Learned estimates of DFT results for known or invented materials (not first-principles results)

ML-DFT (r2SCAN) run on RbHSeO4 in P21/m finished: mh* = 14 m_0
ML-r2SCAN+rVV10 run on CsCuHfS3 in P21/m finished: mh* = 1.2 m_0
ML-r2SCAN+rVV10 run on chloroaniline in Pnma finished: mh* = 5 m_0
ML-DFT (r2SCAN) run on C₃H₇N₅O₆ in P-1 finished: mh* = 10 m_0
ML-DFT (r2SCAN) run on mercury hydroxyfluoride in P2₁2₁2₁ finished: mh* = 2.4 m_0
ML-DFT (r2SCAN) run on Rb₆Th₂SnPd₃O₁₁ in Immm finished: mh* = 2.4 m_0
ML-DFT (r2SCAN) run on MgB2O3F2 in P21 finished: mh* = 7 m_0
ML-DFT (r2SCAN) run on Y₂CSe in R-3m finished: mh* = 0.4 m_0
ML-r2SCAN+rVV10 run on C₄H₁₄N₂O₆S₂Zn in C2/c finished: mh* = 8 m_0
ML-r2SCAN+rVV10 run on Cs₆Mg₄CdTe₃Se₅ in C2 finished: mh* = 2.8 m_0
ML-r2SCAN+U run on olivine-type CaMnGeO₄ finished: mh* = 10 m_0
ML-r2SCAN+rVV10 run on GeAsH in P3m1 finished: mh* = 0.4 m_0
ML-r2SCAN+rVV10 run on CsY₅S₈ in P2₁ finished: mh* = 1.6 m_0
ML-DFT (r2SCAN) run on In9Tc2Bi3O24 in R-3 finished: mh* = 6 m_0
ML-r2SCAN+U run on Sr₂WMoO₆ in P2₁/c finished: mh* = 2.3 m_0
ML-DFT (r2SCAN) run on AlSiAs in P3m1 finished: mh* = 0.5 m_0